Estimates, from a fitted model

Columns: ML-estimated energy gap [eV]; ML-estimated thermal conductivity [W/(cm K)]
Al2AsP 2.17 0.301
Ga1.67Sb0.33Te0.015 0.69 0.106
GeTe2Se6 1.26 0.0078
Sr0.99Ba0.01MnO2 2.64 0.0318
GeMo2O8Pb 2.80 0.0213
Zn3TeSe2 2.30 0.063
Si0.9Sn0.1 0.88 0.218
SnZr0.13Ti0.87Se3 0.68 0.0084
Fe2.5Ni0.5P4H12O20 3.04 0.0248
Cs2SnI0.49Cl5.51 3.50 0.0059
K8NiSn3O11 2.62 0.0171
NaCdP (P4/nmm, No. 129) 1.10 0.0246
Co0.92Ni0.08F2 5.32 0.0438
Ba0.5172Sr1.2068H2.447Cl 3.45 0.0172
Cu1.89Ag0.21Zn1.04Ge0.53Si0.43Se4 1.60 0.0131
In2HgSeO3 1.52 0.0234
CuHgSe0.98Te0.02Cl 1.82 0.0056
BiBr0.79Cl0.21O 2.78 0.0090
Hg0.51Zn0.49S 1.70 0.0141
LaCd2AsO6 (P-1, No. 2) 3.51 0.0235
Rb1.8K0.2TiNa2Te4 (P42/mcm, No. 132) 1.63 0.0063
KCl0.94Br0.06 (Fm-3m, No. 225) 8.10 0.0410
Tl2GaSnSe4 1.32 0.00443
LiAs3PbS6 1.93 0.0070
SnH6Ag2C6N4 3.21 0.0108
Mo2S3O 1.86 0.283
HoNi0.92Sb0.94As0.06 0.16 0.0258
Ag2GeSeS2 1.72 0.00215
Y1.9La0.1O3 5.74 0.071
AsCS3ClNF6 3.39 0.0103
In0.8Al0.2Sb 0.55 0.0487
Ca0.39Cd0.61O 3.24 0.0448